Machine-learning estimates, not calculations

wurtzite ZnO, Co_i, q = +3 by ML-r2SCAN → kinetic barrier to long-range diffusion 1.21 eV
Si, La(Si) diffusing via V(Si) [-1], diamond-cubic by ML-HSE06 → long-range migration barrier 2.67 eV
fluorite CaF2, interstitially diffusing Sn in charge state +4 by ML-predicted r2SCAN → migration barrier 2.64 eV
SiC (F-43m), -2 state of mobile interstitial S, 3C by ML-HSE06 → activation energy for migration 1.88 eV
ZrO2 (P42/nmc), Cl substituting O and migrating via a O vacancy in charge state +3, tetragonal by surrogate r2SCAN → rate-limiting migration barrier 2.02 eV
Si3N4, +2 state of Fe interstitial, β-phase by surrogate r2SCAN → migration enthalpy 0.26 eV
ZrSiO4 (I41/amd), C interstitial in the +4 charge state, zircon-type by surrogate HSE06 → migration barrier 1.84 eV
Cu2O (Pn-3m), interstitial Mn with charge +2, cuprite by ML-estimated HSE06 → migration barrier 0.48 eV